# Learned estimates of DFT results for known or invented materials (not simulated directly)

- ZnGeAs₂ (space group I4̄2d, #122), (101)-oriented surface: an ML model of the study of adsorption in HSE06 (starting from r2SCAN's structures) HSE06 adsorption energy of S -0.31 eV
- VNbY₂O₈ (space group I4̄, #82): ML-G0W0 with spin-orbit coupling estimated energy gap 4.73 eV
- HgCeRbO₃ (space group Pmmn, #59): ML-r2SCAN meta-GGA bulk elastic modulus 42.0 GPa
- CdMgTeS (space group R3m, #160), vacant Cd site (VCd), growth conditions giving the lowest defect formation energy: ML-r2SCAN with HSE06 band edges (remark: further charges may be stable) defect formation energy at mid-gap 0.88 eV
- amorphous As61Y21Sr18 oxynitride with 5% N: ML-r2SCAN meta-GGA (remark: a learned potential made the glass) energy of formation per atom -2.47 eV atom⁻¹
- Ca₁₆Si₁₇N₃₄ (space group F4̄3m, #216): ML-r2SCAN meta-GGA modulus of rigidity (G) 83 GPa
- amorphous titanium yttrium magnesium silicon oxide (Ti₀.₄₆Y₀.₂₂Mg₀.₁₇Si₀.₁₅O₁.₇₂): ML-r2SCAN with HSE06's shift (remark: a learned potential made the glass; this method failed a lab check) estimated optical band gap Eg from the Tauc plot 4.39 eV
- amorphous Ni94Ti6 oxide: ML-r2SCAN meta-GGA (remark: a learned potential made the glass) static dielectric constant ε0 13.3
- CsSiPd (space group C222₁, #20), (100)-oriented surface: ML-r2SCAN meta-GGA surface energy σ 0.17 J/m^2
- SrCo6P4 (space group P-6m2): ML-r2SCAN meta-GGA formation enthalpy -0.53 eV atom⁻¹
- IrZrNiO₆ (space group P3̄1c, #163): ML-r2SCAN meta-GGA (remark: without LO-TO splitting) ω_max(Γ) 716 cm⁻¹
- PaKAs₂ (space group R3̄m, #166), native Pa interstitial (Paᵢ), growth conditions giving the lowest defect formation energy: ML-r2SCAN+rVV10 with HSE06 band edges (remark: further charges may be stable) defect formation energy at mid-gap 2.31 eV
- AlLiC₁₄ (space group P4₂/n, #86): ML-r2SCAN meta-GGA estimated energy gap 0.00 eV
- AlTe (space group P6₃/mmc, #194), N substituting for Te (NTe), growth conditions giving the lowest defect formation energy: ML-r2SCAN+rVV10 with HSE06 band edges (remark: further charges may be stable) defect formation energy at mid-gap 2.27 eV
- amorphous aluminum phosphorus silicon tellurium oxide (Al₀.₃₆P₀.₃₃Si₀.₁₈Te₀.₁₃O₁.₉₈₅): ML-r2SCAN+rVV10 (remark: a learned potential made the glass) Young's modulus 63 GPa
- Fm-3m BaS(100) on Pnma LaBO3(101): ML-r2SCAN+rVV10 with HSE06 band edges barrier height for holes going from BaS to LaBO₃ 2.06 eV
- PtB (space group R3̄m, #166), (112̄0)-oriented surface: ML-RPBE RPBE-calculated oxygen adsorption energy ΔE_O* -0.55 eV
- CuAl₂Ra₄SbS₅ (space group P6₃/mmc, #194), (101̄3)-oriented surface: ML-r2SCAN meta-GGA surface energy σ 0.57 J/m^2
- Fe₈Tl₅Nb₃S₁₆ (space group P1̄, #2): an ML model of an optimally tuned hybrid with spin-orbit coupling estimated energy gap 1.27 eV
- Bi₁₂W₄Zn (space group Im3̄, #204), (301)-oriented surface: ML-r2SCAN+rVV10 surface energy σ 0.69 J/m^2
- Ca3ScAs3Pt2W (space group P-42m), W and Sc on each other's sites, charge: 0: ML-r2SCAN meta-GGA formation energy of a close antisite pair 1.52 eV
- tetragonal CdSiAs₂(110) covered by cubic SrSe(100): ML-r2SCAN+rVV10 with HSE06 band edges barrier height for holes going from SrSe to CdSiAs₂ -0.74 eV
- HgBeS2 (space group Cm), S on Be's site: ML-HSE06 hybrid DFT (remark: further charges may be stable) (1+/0) thermodynamic transition level above the valence band edge 0.80 eV
- amorphous Ti-doped ZrO₂ (6 cation % Ti): ML-r2SCAN meta-GGA (remark: a learned potential made the glass) static dielectric constant ε0 24.3